Machine-learning estimates, not calculations

4H-CSi, Nb<sub>i</sub> migration, q=0 by ML-predicted HSE06 => migration barrier 2.36 eV